Estimates from a network trained on simulations for real and hypothetical materials (not calculations)

We ran ML-r²SCAN+rVV10 on trigonal CdLiNaTe₂ (P3m1, trigonal) (temp. 300 K) and found that its percentage of the inverse lifetime of heat-carrying phonons due to four-phonon collisions is 19.7.

When Dy2Y3PdO9 (R-3) (at 300 K) is calculated with ML-DFT (r2SCAN), the percentage of the inverse lifetime of heat-carrying phonons due to four-phonon collisions is 4.80.

We ran ML-DFT (r2SCAN) on Ba3ZnPdO6 (R-3c) (at 300 K) and found that its percentage of the inverse lifetime of heat-carrying phonons due to four-phonon collisions is 10.0.

We ran ML-DFT (r2SCAN) on triclinic Ca₇AgO₁₆ (P1, triclinic) (temp. 300 K) and found that its percentage of the inverse lifetime of heat-carrying phonons due to four-phonon collisions is 9.3.

When Sc3PdO6 (P21/c) (at 300 K) is calculated with ML-DFT (r2SCAN), the percentage of the inverse lifetime of heat-carrying phonons due to four-phonon collisions is 9.7.

When triclinic ScPdF₆ (P1̄, triclinic) (temp. 300 K) is calculated with ML-DFT (r2SCAN), the percentage of the inverse lifetime of heat-carrying phonons due to four-phonon collisions is 13.3.

We ran ML-r²SCAN+U on cubic IrPbBa₂O₆ (Fm3̄m, cubic) (temp. 300 K) and found that its percentage of the inverse lifetime of heat-carrying phonons due to four-phonon collisions is 25.0.

When monoclinic Ac₂CN₂O₂ (C2/m, monoclinic) (temp. 300 K) is calculated with ML-DFT (r2SCAN), the percentage of the inverse lifetime of heat-carrying phonons due to four-phonon collisions is 11.3.

When CaMg2VO4 (R-3m) (at 300 K) is calculated with ML-r²SCAN+U, the percentage of the inverse lifetime of heat-carrying phonons due to four-phonon collisions is 7.2.

When cubic Mg₃Sb₂ (temp. 300 K) is calculated with ML-DFT (r2SCAN), the percentage of the inverse lifetime of heat-carrying phonons due to four-phonon collisions is 5.61.

We ran ML-r²SCAN+U on GaAsO4 (C2/m) (at 300 K) and found that its percentage of the inverse lifetime of heat-carrying phonons due to four-phonon collisions is 4.66.

We ran ML-r²SCAN+U+rVV10 on K3SrCaGe3Cl16 (Pm) (at 300 K) and found that its percentage of the inverse lifetime of heat-carrying phonons due to four-phonon collisions is 19.6.

When tetragonal Hg₃Cd₃Sb₂Se₆S₃ (P4̄, tetragonal) (temp. 300 K) is calculated with ML-r²SCAN+rVV10, the percentage of the inverse lifetime of heat-carrying phonons due to four-phonon collisions is 27.0.

When monoclinic FeScCa₄As₂O₁₂ (P2₁/c, monoclinic) (temp. 300 K) is calculated with ML-r²SCAN+U, the percentage of the inverse lifetime of heat-carrying phonons due to four-phonon collisions is 8.0.

We ran ML-DFT (r2SCAN) on SbS2 (Pa-3) (at 300 K) and found that its percentage of the inverse lifetime of heat-carrying phonons due to four-phonon collisions is 9.2.

When orthorhombic HgLa₂Te₄ (Cmm2, orthorhombic) (temp. 300 K) is calculated with ML-DFT (r2SCAN), the percentage of the inverse lifetime of heat-carrying phonons due to four-phonon collisions is 13.2.

We ran ML-DFT (r2SCAN) on monoclinic WNbSrO₆ (P2₁/m, monoclinic) (temp. 300 K) and found that its percentage of the inverse lifetime of heat-carrying phonons due to four-phonon collisions is 6.4.

When orthorhombic Cd₂AgPS₄ (Pmn2₁, orthorhombic) (temp. 300 K) is calculated with ML-DFT (r2SCAN), the percentage of the inverse lifetime of heat-carrying phonons due to four-phonon collisions is 22.8.

We ran ML-DFT (r2SCAN) on cubic YCl₃ (Fd3̄m, cubic) (temp. 300 K) and found that its percentage of the inverse lifetime of heat-carrying phonons due to four-phonon collisions is 24.2.

When cubic PuCaRb₂O₆ (Fm3̄m, cubic) (temp. 300 K) is calculated with ML-DFT (r2SCAN), the percentage of the inverse lifetime of heat-carrying phonons due to four-phonon collisions is 12.9.

We ran ML-DFT (r2SCAN) on orthorhombic VSr₃N₃ (Cmcm, orthorhombic) (temp. 300 K) and found that its percentage of the inverse lifetime of heat-carrying phonons due to four-phonon collisions is 8.3.

When hexagonal ScSnO₃ (P6₃cm, hexagonal) (temp. 300 K) is calculated with ML-r²SCAN+U, the percentage of the inverse lifetime of heat-carrying phonons due to four-phonon collisions is 3.94.

We ran ML-DFT (r2SCAN) on hexagonal La₃SO₉B (P6₃, hexagonal) (temp. 300 K) and found that its percentage of the inverse lifetime of heat-carrying phonons due to four-phonon collisions is 8.2.

When Tb2NCl3 (Pbcn) (at 300 K) is calculated with ML-DFT (r2SCAN), the percentage of the inverse lifetime of heat-carrying phonons due to four-phonon collisions is 14.4.

We ran ML-r²SCAN+rVV10 on monoclinic AgBiO₂ (P2₁/m, monoclinic) (temp. 300 K) and found that its percentage of the inverse lifetime of heat-carrying phonons due to four-phonon collisions is 12.4.

We ran ML-r²SCAN+U on cubic V₃Ba₂As₄HO₁₈ (Fd3̄m, cubic) (temp. 300 K) and found that its percentage of the inverse lifetime of heat-carrying phonons due to four-phonon collisions is 9.6.

When monoclinic ScBO₃ (C2/c, monoclinic) (temp. 300 K) is calculated with ML-DFT (r2SCAN), the percentage of the inverse lifetime of heat-carrying phonons due to four-phonon collisions is 3.07.

When monoclinic Cr₂AsO₄I (P2₁/c, monoclinic) (temp. 300 K) is calculated with ML-r²SCAN+U, the percentage of the inverse lifetime of heat-carrying phonons due to four-phonon collisions is 12.2.

When tetragonal Ni₃O₄ (I4₁/amd, tetragonal) (temp. 300 K) is calculated with ML-r²SCAN+U, the percentage of the inverse lifetime of heat-carrying phonons due to four-phonon collisions is 3.17.

We ran ML-r²SCAN+U on orthorhombic MnSm₂SrO₅ (Pnma, orthorhombic) (temp. 300 K) and found that its percentage of the inverse lifetime of heat-carrying phonons due to four-phonon collisions is 14.3.

We ran ML-r²SCAN+rVV10 on rhombohedral Bi₂CaSe₄ (R3̄m, rhombohedral) (temp. 300 K) and found that its percentage of the inverse lifetime of heat-carrying phonons due to four-phonon collisions is 7.4.

When trigonal AlInTe₂ (P3m1, trigonal) (temp. 300 K) is calculated with ML-r²SCAN+rVV10, the percentage of the inverse lifetime of heat-carrying phonons due to four-phonon collisions is 15.7.